Estimates, from a fitted model

# ML-estimated hardness [GPa]; ML-estimated heat of formation [eV/atom]; ML-estimated thermal conductivity λ [W/(m K)]; ML-estimated isotropic shear modulus [GPa]
Fe5Si2 | 6.3 -0.25 17 100
Ti0.7Nb0.3C | 31.9 -0.93 34 210
Li9YTe6 | 1.60 -1.21 1.7 19
Ta7Co6 | 14.3 -0.23 9 100
Zn12Cu7 | 5.9 -0.13 90 56
CuI2 | 0.79 -0.23 1.5 9
Ti4.6Zr0.4Sn3 | 5.3 -0.50 3.1 56
ZrO2.5Rh2.5 | 8.6 -1.69 7.7 74